crystal	space group	case	theory	remark	result
Ba2BiRuO6	P63/mmc	-	ML-PBE0	-	energy of formation -1.87 eV per atom
TaNi$_{4}$Si$_{2}$	Pnma, no. 62	(110)-oriented surface	ML-DFT-r2SCAN	-	work function 4.74 eV
NaMg2AlTe4	Pmn21	-	ML-DFT-r2SCAN	-	energy of formation -0.93 eV per atom
ZrSnO$_{4}$	Cmmm, no. 65	Ca$_{i}$	an ML model of the study of a defect (r²SCAN, against HSE06's band edges, with one trapped carrier's self-interaction removed)	further charges may be stable	defect's formation energy in mid-gap, under the growth that favours it 1.35 eV